These calculated values have been blurred a little, so none is exact.

In this work, the impurity segregation energy from the bulk for the selenium impurity occupying silicon site 1 in plane 1, surrounded by 4 Si, at an amorphous Ti₀.₅₀Si₀.₅₀ contact on silicon (sample 20) at the approximate HSE06 + spin-orbit coupling level is about -1.1 eV.
In the approximate hybrid DFT (HSE06) description of Hf-site Sr adjacent to Hf-site Ta in ordered Hf₀.₅Zr₀.₅O₂ (#7, long-range-ordered alloy), the metastable (-1/0) defect level below the bottom of the conduction band is about 4.2 eV.
For C on O's site next to Y on Al's site in alpha-Al2O3 (R-3c) (remark: C_O–Y_Al(+6) may not be converged; C_O–Y_Al(+4) may not be converged; the host may rearrange around C_O–Y_Al(+4); the host may rearrange around C_O–Y_Al(+6)), the (+4/+6) defect level above the top of the valence band at the approximate DFT (r2SCAN) level of theory is about 0.10 eV.
The value we adopt for the approximate r2SCAN+rVV10 with HSE06 band edges ΔEv (MoSe₂ relative to HfNI) of HfNI on MoSe2 (remark: this method failed a lab check: barrier for holes) is about -0.3 eV.
Method: approximate r2SCAN (VASP, unrelaxed, k points: 4, spin orbit: False); property: shift in the Schottky barrier for electrons; structure: the antimony impurity occupying silicon site 1 in plane 3, surrounded by 4 Si, at an amorphous Ni₀.₅₀Si₀.₅₀ contact on silicon (sample 3); value: about -0.89 eV.
If approximate DFT (r2SCAN) is used for C substituting for Ge or Si at the Si₀.₅Ge₀.₅/Si(110) heterointerface (2D concentration of 1.19×10¹⁴ atoms per cm²) (remark: the alloy is an ordered stand-in), the resulting segregation energy relative to bulk silicon is about -0.16 eV.
Approximate DFT (r2SCAN) energy of the lowest-lying structure found with net charge +2 and pair distance 4.91 Å, referenced to the closest pair for Zr-site Ti adjacent to an O vacancy in monoclinic zirconium dioxide: about 0.4 eV.
